Rough figures, taken from calculations and perturbed at random.

In this work, the shift of the electron barrier for sample 14 of silicon contacted by amorphous Ti₀.₅₀Si₀.₅₀ with the Si atom at site 3 of plane 1 (adjacent to 4 Ti and 2 Si) replaced by As at the approximate r2SCAN (Ansatz, unrelaxed) level is -0.2 eV.
Approximate r2SCAN (VASP, relaxed) predicts the shift of the electron barrier for P for Ge in the film (site 6, with 7 Ti and 1 Ge as neighbours) at a contact of amorphous Ti0.50Ge0.50 on Ge, sample 1 to be 0.1 eV.
As for sample 15 of silicon contacted by amorphous Ti₀.₅₀Si₀.₅₀ with the Si atom at site 4 of plane 2 (adjacent to 1 Ti and 4 Si) replaced by In, the shift of the electron barrier with approximate HSE06 + SOC comes out at about 0.2 eV.
As for S for Si in the film (site 8, with 5 Ti and 4 Si as neighbours) at a contact of amorphous Ti0.50Si0.50 on Si, wide sample 10, the shift of the electron barrier with approximate HSE06 + SOC comes out at about -0.03 eV.
Note on B for Ge in plane 1 (site 2, with 2 Ti, 2 Ge and 2 Si as neighbours) at a contact of amorphous Ti0.50(Si,Ge)0.50 on Si0.5Ge0.5, sample 4: shift of the electron barrier with approximate HSE06 + SOC is 0.08 eV.
Note on substitutional B on Si site 1 of plane 4, with 4 Si nearest neighbors, in sample 26 of an amorphous Ti₀.₅₀Si₀.₅₀ contact to Si: shift of the electron barrier with approximate r2SCAN (VASP, relaxed, k points: 4) is about 0.46 eV.
System: sample 1 of the junction between amorphous Ti₀.₅₀Si₀.₅₀ and the underlying Si with one Se atom in an interstice of the film (site 2, coordination shell of 2 Ti and 6 Si); functional: approximate r2SCAN (VASP, relaxed, cutoff ev: 420, datasets: semicore); shift of the electron barrier: about 0.19 eV.
Applied to substitutional Al on Si site 2 of plane 5, with 4 Si nearest neighbors, in sample 20 of an amorphous Ti₀.₅₀Si₀.₅₀ contact to Si, approximate HSE06 + SOC gives the shift of the electron barrier as 1.4 eV.
At the approximate r2SCAN (VASP, unrelaxed, cutoff ev: 450, datasets: semicore) level, the shift of the electron barrier for a substitutional aluminum dopant at the amorphous-Ti₀.₅₀Si₀.₅₀-on-Si contact (wide sample 9, atomic layer 1, Si site 5, neighbouring atoms: 2 Ti and 3 Si) is 0.0 eV.
The short answer is that the approximate HSE06 (Ansatz, unrelaxed) shift of the electron barrier for substitutional As on Si site 4 of plane 4, with 4 Si nearest neighbors, in sample 14 of an amorphous Ti₀.₅₀Si₀.₅₀ contact to Si is -0.5 eV.
Estimated shift of the electron barrier for sample 10 of the junction between amorphous Ti₀.₅₀Si₀.₅₀ and the underlying Si with one Sb atom in an interstice of the film (site 2, coordination shell of 2 Ti and 7 Si) (approximate r2SCAN (VASP, relaxed, spin orbit: False)): -0.01 eV.
Based on approximate r2SCAN (VASP, relaxed), the shift of the electron barrier for substitutional P on Si site 4 of plane 3, with 4 Si nearest neighbors, in sample 17 of an amorphous Ti₀.₅₀Si₀.₅₀ contact to Si is estimated at -0.30 eV.
Estimated shift of the electron barrier for B for Si in plane 3 (site 1, with 4 Si as neighbours) at a contact of amorphous Ti0.50Si0.50 on Si, sample 26 (approximate r2SCAN (Ansatz, on VASP's structure, k points: 4)): 0.4 eV.
Approximate r2SCAN (VASP, relaxed) predicts the shift of the electron barrier for P for Si in plane 1 (site 1, with 2 Ti, 1 Ge and 3 Si as neighbours) at a contact of amorphous Ti0.50(Si,Ge)0.50 on Si0.5Ge0.5, sample 4 to be 0.05 eV.
Method: approximate r2SCAN (VASP, relaxed); property: shift of the electron barrier; structure: substitutional Sb on Ge site 6 of plane 4, with 2 Ge and 2 Si nearest neighbors, in wide sample 6 of an amorphous Ti₀.₅₀(Si,Ge)0.50 contact to Si₀.₅Ge₀.₅; value: -0.5 eV.
Entry for B_Si in the film at the a-Ti₀.₃₃(Si,Ge)0.67/Si₀.₅Ge₀.₅ interface (sample 2, site 6, neighbors: 6 Ti, 1 Ge, 1 Si): approximate r2SCAN (VASP, relaxed) shift of the electron barrier = -0.08 eV.
